These calculated values have been blurred a little, so none is exact

wurtzite gallium(III) nitride, complex formed by carbon replacing nitrogen and phosphorus replacing nitrogen; approximate HSE06 hybrid DFT; trap level E_t − E_v (0/-1): 1.03 eV
ordered Hf0.5Zr0.5O2 in Pc, #7, aluminum replacing zirconium, atomically ordered alloy; approximate HSE06 hybrid DFT; trap level E_t − E_v (0/-1): 0.72 eV
sapphire (aluminum oxide), complex formed by germanium replacing aluminum and zirconium replacing aluminum; approximate HSE06 hybrid DFT (remark: some electrons of Ge_Al–Zr_Al(-3) may be the host's own; some electrons of Ge_Al–Zr_Al(-4) may be the host's own; Ge_Al–Zr_Al(-4) may not be converged; the host may rearrange around Ge_Al–Zr_Al(-4)); trap level E_t − E_v (-3/-4): 8.34 eV
monoclinic hafnia, complex formed by the nitrogen interstitial and the nitrogen interstitial; approximate HSE06 hybrid DFT; trap level E_t − E_v (+2/0): 1.95 eV
h-BN in P63/mmc, Be on B's site next to a vacancy of N; approximate HSE06 hybrid DFT; trap level E_t − E_v (0/-1): 4.23 eV